{"formula": "hexagonal Pd2Si(11-21)/cubic PbS(100) stack", "xc": "ML-r2SCAN+rVV10", "remark": "this method failed a lab check", "ideal work of separation (W_sep) [J/m²]": 1.0}
{"formula": "cubic SrZrO3(110)/cubic CoSi(100) stack", "xc": "ML-r2SCAN+rVV10", "remark": "this method failed a lab check", "ideal work of separation (W_sep) [J/m²]": 1.6}
{"formula": "MAX-phase Ti2AlN(0001)/cubic LiBr(100) stack", "xc": "ML-r2SCAN+rVV10", "remark": "this method failed a lab check", "ideal work of separation (W_sep) [J/m²]": 0.7}
{"formula": "P212121 BaSiO3(001) on I4/mcm TlInTe2(110)", "xc": "ML-r2SCAN+rVV10", "remark": "this method failed a lab check", "ideal work of separation (W_sep) [J/m²]": 0.4}
{"formula": "P-3m1 BaMg2P2(0001) on F-43m AlSb(110)", "xc": "ML-r2SCAN+rVV10", "remark": "this method failed a lab check", "ideal work of separation (W_sep) [J/m²]": 0.7}
{"formula": "zinc-blende ZnTe(110)/monoclinic InGa3N4(010) [wurtzite (11-20)] stack", "xc": "ML-r2SCAN+rVV10", "remark": "this method failed a lab check", "ideal work of separation (W_sep) [J/m²]": 0.7}
{"formula": "I4/mcm Zr2Ni(101) on P-31m BaSb2O6(10-11)", "xc": "ML-r2SCAN+rVV10", "remark": "this method failed a lab check", "ideal work of separation (W_sep) [J/m²]": 4.5}
{"formula": "P4/mmm CuAu(101) on Fm-3m Cu(111)", "xc": "ML-r2SCAN+rVV10", "remark": "this method failed a lab check", "ideal work of separation (W_sep) [J/m²]": 3.1}